Surrogate-model predictions

ML-estimated r2SCAN run on CoSi2, K_Si–V_Si complex, fluorite-type finished: migration barrier = 2.42 eV
estimated HSE06 run on alpha-Al2O3 (R-3c), Hf in place of one Al atom paired with Li in place of one Al atom finished: binding energy, neutral complex from neutral partners = 6.54 eV